# Output of a DFT surrogate (not simulated directly)

We ran ML-HSE06 + spin-orbit coupling on InN/Mg0.25Cd0.125Zn0.625O on GaN(0001) (remark: this method failed a lab check) and found that its Ec(Mg0.25Cd0.125Zn0.625O) - Ec(InN) is 0.99 eV. We ran ML-HSE06 + spin-orbit coupling on InxGa1−xAs (x = 0.8125)/In0.5Ga0.5As0.625Sb0.375 on InP(110) (remark: this method failed a lab check) and found that its Ec(In0.5Ga0.5As0.625Sb0.375) - Ec(In0.8125Ga0.1875As) is 0.32 eV. When InxGa1−xAs (x = 0.375)/AlP on InP(001) is calculated with ML-HSE06 + spin-orbit coupling (remark: this method failed a lab check), the Ec(AlP) - Ec(In0.375Ga0.625As) is 0.24 eV. We ran ML-HSE06 + spin-orbit coupling on In0.6875Ga0.3125As0.5625Sb0.4375/In0.4375Al0.5625P0.4375Sb0.5625 on GaSb(001) (remark: this method failed a lab check) and found that its Ec(In0.4375Al0.5625P0.4375Sb0.5625) - Ec(In0.6875Ga0.3125As0.5625Sb0.4375) is 0.88 eV. When Al0.875Ga0.125Sb/In0.75Ga0.25As on InP(001) is calculated with ML-HSE06 + spin-orbit coupling (remark: this method failed a lab check), the Ec(In0.75Ga0.25As) - Ec(Al0.875Ga0.125Sb) is -0.99 eV. When InAs/InxGa1−xAs (x = 0.125) on GaAs(110) is calculated with ML-HSE06 + spin-orbit coupling (remark: this method failed a lab check), the Ec(In0.125Ga0.875As) - Ec(InAs) is 0.45 eV. When InxGa1−xAs (x = 0.125)/Hg0.125Zn0.375Mg0.5Se on In0.125Al0.875As(001) is calculated with ML-HSE06 + spin-orbit coupling (remark: this method failed a lab check), the Ec(Hg0.125Zn0.375Mg0.5Se) - Ec(In0.125Ga0.875As) is 0.18 eV. When MgSe/InxGa1−xAs (x = 0.375) on InP(001) is calculated with ML-HSE06 + spin-orbit coupling (remark: this method failed a lab check), the Ec(In0.375Ga0.625As) - Ec(MgSe) is -1.03 eV. When In0.5Ga0.5As0.9375Sb0.0625/InxGa1−xAs (x = 0.375) on InP(001) is calculated with ML-HSE06 + spin-orbit coupling (remark: this method failed a lab check), the Ec(In0.375Ga0.625As) - Ec(In0.5Ga0.5As0.9375Sb0.0625) is 0.01 eV. We ran ML-HSE06 + spin-orbit coupling on In0.3125Al0.3125Ga0.375Sb/In0.625Ga0.375As0.5P0.5 on InAs0.1875P0.8125(001) (remark: this method failed a lab check) and found that its Ec(In0.625Ga0.375As0.5P0.5) - Ec(In0.3125Al0.3125Ga0.375Sb) is -0.69 eV. We ran ML-HSE06 + spin-orbit coupling on In0.8125Al0.1875As0.875P0.125/AlAs0.375P0.625 on GaAs(001) (remark: this method failed a lab check) and found that its Ec(AlAs0.375P0.625) - Ec(In0.8125Al0.1875As0.875P0.125) is 0.14 eV. When Hg0.5Zn0.375Mg0.125S/GaAs on Ge(110) is calculated with ML-HSE06 + spin-orbit coupling (remark: this method failed a lab check), the Ec(GaAs) - Ec(Hg0.5Zn0.375Mg0.125S) is 0.71 eV.